# Learned estimates of DFT results for real and hypothetical materials

When rhombohedral K3MnCrO8 in R3m is calculated with ML-r2SCAN meta-GGA, the largest squared thickness coupling factor is 0.25 %.
When monoclinic Mg3Sc3CuAg2S9 in Cc is calculated with ML-r2SCAN+rVV10 and r2SCAN, the largest squared thickness coupling factor is 1.00 %.
We ran ML-r2SCAN meta-GGA on cubic lithium magnesium nitride in F-43m and found that its largest squared thickness coupling factor is 0.35 %.
We ran ML-r2SCAN meta-GGA on orthorhombic Na2CaO3 in Pnn2 and found that its largest squared thickness coupling factor is 0.95 %.
We ran ML-r2SCAN meta-GGA on trigonal Na3Nb3O6(BO3)2 in P31m and found that its largest squared thickness coupling factor is 27.99 %.
We ran ML-r2SCAN meta-GGA on trigonal Ba5Sr2LaScO12 in P3 and found that its largest squared thickness coupling factor is 1.69 %.
When tetragonal CaAgGaF6 in P42nm is calculated with ML-r2SCAN meta-GGA, the largest squared thickness coupling factor is 0.09 %.
We ran ML-r2SCAN+rVV10 and r2SCAN on hexagonal WReS4 in P-6m2 and found that its largest squared thickness coupling factor is 0.02 %.